Estimated by a model fitted to DFT

In2O3, mobile interstitial Y with charge +3, bixbyite by estimated r2SCAN => long-range migration barrier 1.68 eV